Estimates, from a fitted model

For each compound: ML-estimated bandgap [electron volts]; ML-estimated formation energy [eV/atom]
TlAsP2S6 (P21, #4) 2.36 -0.35
CeAlF6 4.93 -4.12
Pr0.005Bi0.995I3 1.82 -0.40
Rb2Al2O5 4.76 -2.62
Pt3AsO5F 1.96 -0.89
SiP5PtRh2 0.74 -0.65
PbS2 1.08 -0.36
Y0.99Nd0.01HSO5 7.01 -2.37
Ag2SnTe3 0.23 -0.15
Sr0.06Pb0.94O2 1.78 -1.04
Sb6As2O (C2/m, #12) 0.51 -0.20
CrPS 0.69 -0.67
TaVO3 0.13 -2.68
Cs2HgH4S2O2 2.95 -0.94
Bi0.99La0.01I3 1.84 -0.40
Hg0.3Cd2.7P2 0.65 -0.19